{"formula": "RuAl (110) in contact with corundum-structured Al₂O₃ (0001)", "xc": "ML-r2SCAN+rVV10 with HSE06 band edges", "electron barrier [eV]": 5.1}
{"formula": "RuAl(110) on SnO2(110) (rutile structure)", "xc": "ML-r2SCAN+rVV10 with HSE06 band edges", "electron barrier [eV]": -0.2}
{"formula": "CuAu (101) in contact with CaCO₃ (10−14)", "xc": "ML-r2SCAN+rVV10 with HSE06 band edges", "electron barrier [eV]": 4.0}
{"formula": "Cu (111) in contact with Si₂N₂O (010)", "xc": "ML-r2SCAN+rVV10 with HSE06 band edges", "electron barrier [eV]": 4.2}
{"formula": "W (110) in contact with Hf-terminated SrHfO₃ (010)", "xc": "ML-r2SCAN+rVV10 with HSE06 band edges", "electron barrier [eV]": 2.1}
{"formula": "Nb (110) in contact with Ti-terminated CaTiO₃ (010)", "xc": "ML-r2SCAN+rVV10 with HSE06 band edges", "electron barrier [eV]": 0.3}
{"formula": "TiN (001) in contact with Ta₃N₅ (110)", "xc": "ML-r2SCAN+rVV10 with HSE06 band edges", "electron barrier [eV]": 0.2}
{"formula": "Ir(111) on B2O3(01−11) (trigonal boria structure)", "xc": "ML-r2SCAN+rVV10 with HSE06 band edges", "electron barrier [eV]": 4.0}
{"formula": "V(110) on SiO2(110) (rutile structure)", "xc": "ML-r2SCAN+rVV10 with HSE06 band edges", "electron barrier [eV]": 3.5}
{"formula": "Ce (111) in contact with tetragonal zirconia-structured HfO₂ (001)", "xc": "ML-r2SCAN+rVV10 with HSE06 band edges", "electron barrier [eV]": 1.4}
{"formula": "NiAl(110) on MgWO4(010) (wolframite structure)", "xc": "ML-r2SCAN+rVV10 with HSE06 band edges", "electron barrier [eV]": 0.6}
{"formula": "Ti (0001) in contact with Bi₂O₃ (010)", "xc": "ML-r2SCAN+rVV10 with HSE06 band edges", "electron barrier [eV]": 1.1}
{"formula": "Rh (111) in contact with PbWO₄ (001)", "xc": "ML-r2SCAN+rVV10 with HSE06 band edges", "electron barrier [eV]": 1.8}
{"formula": "Pt (001) in contact with LiYF₄ (112)", "xc": "ML-r2SCAN+rVV10 with HSE06 band edges", "electron barrier [eV]": 5.1}
{"formula": "Os (0001) in contact with YTaO₄ (−111)", "xc": "ML-r2SCAN+rVV10 with HSE06 band edges", "electron barrier [eV]": 2.1}
{"formula": "Au (111) in contact with KBr (110)", "xc": "ML-r2SCAN+rVV10 with HSE06 band edges", "electron barrier [eV]": 3.1}
{"formula": "Nb(110) on MgCO3(10−14) (calcite structure)", "xc": "ML-r2SCAN+rVV10 with HSE06 band edges", "electron barrier [eV]": 2.1}
{"formula": "Nb (110) in contact with SnO₂ (110)", "xc": "ML-r2SCAN+rVV10 with HSE06 band edges", "electron barrier [eV]": -0.5}
{"formula": "Ga (010) in contact with SnO₂ (110)", "xc": "ML-r2SCAN+rVV10 with HSE06 band edges", "electron barrier [eV]": -0.4}
{"formula": "CuZn (110) in contact with LaGaO₃ (120)", "xc": "ML-r2SCAN+rVV10 with HSE06 band edges", "electron barrier [eV]": 2.4}
{"formula": "Ti(0001) on La2SiO5(100) (X1 oxyorthosilicate structure)", "xc": "ML-r2SCAN+rVV10 with HSE06 band edges", "electron barrier [eV]": 1.5}
{"formula": "Zr (0001) in contact with polar orthorhombic hafnia-structured ZrO₂ (100)", "xc": "ML-r2SCAN+rVV10 with HSE06 band edges", "electron barrier [eV]": 1.1}
{"formula": "Ta (110) in contact with GaN (11−20)", "xc": "ML-r2SCAN+rVV10 with HSE06 band edges", "electron barrier [eV]": 0.9}
{"formula": "Ga (010) in contact with Li₂O (111)", "xc": "ML-r2SCAN+rVV10 with HSE06 band edges", "electron barrier [eV]": 5.3}
{"formula": "Re (0001) in contact with SnO (001)", "xc": "ML-r2SCAN+rVV10 with HSE06 band edges", "electron barrier [eV]": -0.2}
{"formula": "Cu(001) on BaWO4(001) (scheelite structure)", "xc": "ML-r2SCAN+rVV10 with HSE06 band edges", "electron barrier [eV]": 1.9}
{"formula": "Pd (001) in contact with Bi₂O₃ (010)", "xc": "ML-r2SCAN+rVV10 with HSE06 band edges", "electron barrier [eV]": 1.6}
{"formula": "Sb (0001) in contact with NaTaO₃ (001)", "xc": "ML-r2SCAN+rVV10 with HSE06 band edges", "electron barrier [eV]": 0.6}
{"formula": "Cr (110) in contact with BeO (10−10)", "xc": "ML-r2SCAN+rVV10 with HSE06 band edges", "electron barrier [eV]": 5.0}
{"formula": "Ni (001) in contact with Si-terminated La₂SiO₅ (010)", "xc": "ML-r2SCAN+rVV10 with HSE06 band edges", "electron barrier [eV]": 2.3}
{"formula": "In(101) on MgF2(110) (rutile structure)", "xc": "ML-r2SCAN+rVV10 with HSE06 band edges", "electron barrier [eV]": 2.3}
{"formula": "Mo (110) in contact with Bi₂O₃ (−101)", "xc": "ML-r2SCAN+rVV10 with HSE06 band edges", "electron barrier [eV]": 1.2}